# Approximate values from a learned model for real and hypothetical materials

[ML-r²SCAN] Mn2Co4GeP (P4/mmm): plasma frequency = 4.13 eV
[ML-r²SCAN] Fe7Ga3 (R-3m): plasma frequency = 5.39 eV
[ML-r²SCAN] Cr15P18W18C2 (P-6m2): plasma frequency = 1.83 eV
[ML-r²SCAN] VMo12Si23 (P1): plasma frequency = 1.67 eV
[ML-r²SCAN] BaTi4Pd5 (I-4c2): plasma frequency = 2.53 eV
[ML-r²SCAN] Cu5Ti (Cmmm): plasma frequency = 4.46 eV
[ML-r²SCAN] V5Ge3 (Pnma): plasma frequency = 1.33 eV
[ML-r²SCAN] GdCuIn (P-62m): plasma frequency = 3.06 eV
[ML-r²SCAN] Zr2CoPdMg2In2 (I-4): plasma frequency = 1.91 eV
[ML-r²SCAN] Sc3InC (Cmcm): plasma energy in r2SCAN = 2.11 eV
[ML-r²SCAN] Ba3Rh2In4 (C2/m): plasma frequency = 2.60 eV
[ML-r²SCAN] CrPt8 (I4/mmm): plasma frequency = 6.07 eV
[ML-r²SCAN] Mg3Zn3Al (Imm2): plasma frequency = 6.73 eV
[ML-r²SCAN] Ba8Y8Fe3P6N9 (C2/m): plasma frequency = 0.79 eV
[ML-r²SCAN] DyHoTl16Mo12 (P31m): plasma frequency = 2.25 eV
[ML-r²SCAN] La3Zr2TiNb3 (C2/m): plasma frequency = 2.91 eV
[ML-r²SCAN] Sc2Pd3Ge2 (I4132): plasma frequency = 1.87 eV
[ML-r²SCAN] TmRu3B2 (P6/mmm): plasma frequency = 4.55 eV
[ML-r²SCAN] UNiAs2 (P4/nmm): plasma frequency = 2.67 eV
[ML-r2SCAN+rVV10] RbSc3Pd2S5 (P63/mmc): plasma frequency = 1.86 eV
[ML-r²SCAN] NaSi2Mo7N2O14 (P21/m): plasma frequency = 1.02 eV
[ML-r²SCAN] Sc6RhN4 (I4/mmm): plasma frequency = 3.45 eV
[ML-r²SCAN] Pr3TaRh4 (Pmma): plasma frequency = 3.17 eV
[ML-r²SCAN] Sc12FeSb4Os3 (C2/m): plasma frequency = 1.37 eV